All values below are estimates from a machine-learned model of what the named method would give, not calculations or measurements. Some random noise has been added.

As for the Pb(111)/Zr-ended Zr2SnC(0001) (211 MAX structure) stack with a sheet density of 1.2e15 H atoms per cm² between the layers (remark: not checked against measurements), the relaxed separation work (lower of the values for leaving the impurity on the film or on the substrate) with surrogate r2SCAN comes out at 0.2 J/m2.
Estimated relaxed adhesion energy (work per area to split the interface, minimized over which surface keeps the impurity) for Ta2C(01-12) (anti-CdI2 structure) covered first with 4.4 atoms of P per square nanometre and then with NiAl(110) (remark: not checked against measurements) (surrogate r2SCAN): about 1.8 J/m2.
For a system consisting of the TiN(001)/rutile-type OsO2(110) interface with N at a dose of 1.2e15 cm^-2 (remark: this method has passed no lab check, and failed one on pairs that react), the surrogate r2SCAN+rVV10 impurity-modified work of separation is 0.3 J/m2.
If surrogate r2SCAN is used for Ag(001) bonded to Fe2P-type Pd2Si(11-21) with Mn at a coverage of 0.40 ML in between (remark: not checked against measurements), the resulting work of separation is 1.9 J/m².
Using surrogate r2SCAN+rVV10, we find that the relaxed film-substrate work of separation for the Sc(0001)/VB(101) (CrB structure) interface with F at a dose of 3.0e14 cm^-2 (remark: this method has passed no lab check, and failed one on pairs that react) is 3.0 J/m².
When a film of Os(0001) on delafossite-type PtCoO2(01-12) with S at 4.3 atoms per nm² at the interface (remark: this method has passed no lab check, and failed one on pairs that react) is treated with surrogate r2SCAN+rVV10, the relaxed work of adhesion is 0.9 J/m2.
This section concerns Sb(0001) deposited over H at 0.86 monolayer coverage on S-ended 211 MAX-type Ti2SC(0001) (remark: this method has passed no lab check, and failed one on pairs that react), whose work of separation (relaxed, with the impurity staying on whichever surface gives the lower energy) in surrogate r2SCAN+rVV10 is about 0.2 J/m².
The value we adopt for the surrogate r2SCAN+rVV10 relaxed film-substrate work of separation of a layer of Nb(110) on a substrate of rock salt-type LiF(110) with 7.5e14 C atoms per square centimetre sandwiched between them (remark: this method failed a lab check: a work of adhesion's change between two substrates) is 0.90 J/m².
For a system consisting of the interface between Cu(111) and rock salt-type TiN(110) containing Zr at 7.9 atoms per nm² (remark: not checked against measurements), the surrogate r2SCAN relaxed adhesion energy (work per area to split the interface, minimized over which surface keeps the impurity) is 3.08 J/m2.
Surrogate r2SCAN predicts the work of separation (relaxed, with the impurity staying on whichever surface gives the lower energy) for the Al3Sc(111)/TiSi2(111) (C49 structure) stack with 5.8e14 S atoms per square centimetre between the layers (remark: not checked against measurements) to be about 0.92 J/m2.
Going by surrogate r2SCAN, the film-substrate work of separation (including relaxation, with the impurity remaining on the surface where it is more stable) for the Rh(111)/MoN(10-11) (δ-MoN structure) interface after the addition of S impurities at 1.4e15 cm⁻² (remark: not checked against measurements) should be 1.8 J/m².
The short answer is that the surrogate r2SCAN+rVV10 interfacial work of separation (both surfaces relaxed, impurity retained by the one that binds it more strongly) for Hf-ended orthorhombic perovskite-type SrHfO3(101) covered first with an amount of Zr equivalent to 0.90 ML and then with TiAl(101) (remark: this method failed a lab check: a work of adhesion's change between two substrates) is 2.16 J/m2.
Q: What is the surrogate r2SCAN+rVV10 relaxed separation work (lower of the values for leaving the impurity on the film or on the substrate) for the Cu(111)-on-B-ended rhenium diboride-type ReB2(0001) interface carrying Ti at a coverage of 0.22 ML (remark: this method has passed no lab check, and failed one on pairs that react)? A: 2.01 J/m2.
The work of separation (relaxed separated slabs minus the joined interface, per unit area, with the impurity on its preferred side) that surrogate r2SCAN assigns to an overlayer of Au(001) on rhombohedral trifluoride-type AlF3(01-12) with 4.2e14 atoms/cm² of O at the buried interface (remark: not checked against measurements) is 0.28 J/m2.
Going by surrogate r2SCAN+rVV10, the interfacial work of separation for Ir(111) bonded to Ta2O5(111) (B-type pentoxide structure) with an amount of Cl equivalent to 0.38 ML in between (remark: this method failed a lab check: a work of adhesion's change between two substrates) should be 0.5 J/m².
Here the relaxed interfacial work of separation for a layer of Y(0001) on a substrate of rock salt-type MgO(001) with a sheet density of 6.8e14 N atoms per cm² sandwiched between them (remark: this method failed a lab check: a work of adhesion's change between two substrates) is given by surrogate r2SCAN+rVV10 as 0.5 J/m2.
